Machine-learning estimates, not calculations

[ML-HSE06] m-hafnium oxide, Si-on-O substitution adjacent to a Ca-on-Hf substitution (remark: shallow levels aren't counted): trap level E_t − E_v (+2/0) = 3.16 eV